A fitted model's guesses for known or invented materials.

- Ti₆N₅ (C2/m, no. 12): ML-r2SCAN meta-GGA −Re(ε)/Im(ε) at a wavelength of 633 nm 0.62
- Zr12Fe2Cu7NiAu6 (I4/mmm): ML-r2SCAN meta-GGA −Re(ε)/Im(ε) at a wavelength of 633 nm 0.03
- VIr₃In₂ (P4/mmm, no. 123): ML-r2SCAN meta-GGA −Re(ε)/Im(ε) at a wavelength of 633 nm 0.11
- Ag₄InSn (C2/m, no. 12): ML-r2SCAN meta-GGA −Re(ε)/Im(ε) at a wavelength of 633 nm 0.99
- Ti3V12InNF3 (P1): ML-r2SCAN meta-GGA −Re(ε)/Im(ε) at a wavelength of 633 nm 0.00
- LaNiP₃Pd₂Ru₂ (Amm2, no. 38): ML-r2SCAN meta-GGA −Re(ε)/Im(ε) at a wavelength of 633 nm 0.00
- ScPdCuSn (F4̄3m, no. 216): ML-r2SCAN meta-GGA −Re(ε)/Im(ε) at a wavelength of 633 nm 0.33
- Nb₄GaGe₂ (Cmcm, no. 63): ML-r2SCAN meta-GGA −Re(ε)/Im(ε) at a wavelength of 633 nm 0.00
- Pd₂AgGa (Fmmm, no. 69): ML-r2SCAN meta-GGA −Re(ε)/Im(ε) at a wavelength of 633 nm 0.43
- GdCd₂ (P6₃/mmc, no. 194): ML-r2SCAN meta-GGA −Re(ε)/Im(ε) at a wavelength of 633 nm 0.37
- Ti₅GeB₂C₂ (R3m, no. 160): ML-r2SCAN meta-GGA −Re(ε)/Im(ε) at a wavelength of 633 nm 0.00
- Ag₇Au₃Al (P3m1, no. 156): ML-r2SCAN meta-GGA −Re(ε)/Im(ε) at a wavelength of 633 nm 2.56
- Nb₃VMo₈ (Immm, no. 71): ML-r2SCAN meta-GGA −Re(ε)/Im(ε) at a wavelength of 633 nm 0.08
- NaCd9In4 (I4/mcm): ML-r2SCAN meta-GGA −Re(ε)/Im(ε) at a wavelength of 633 nm 1.21
- TbCu₂Al₂ (P4/nmm, no. 129): ML-r2SCAN meta-GGA −Re(ε)/Im(ε) at a wavelength of 633 nm 0.70
- YNi₉P₃ (C2/m, no. 12): ML-r2SCAN meta-GGA −Re(ε)/Im(ε) at a wavelength of 633 nm 0.19